Neural-network predictions (not calculations):

ML-DFT (r2SCAN) gives Th3In21Pt32 in P-421m an interband ε2 (3 eV) of 13.
ML-r2SCAN+rVV10 shifted to the HSE06 gap predicts that BiRb2Cs in Fm-3m has a birefringence at 589 nm of 0.14.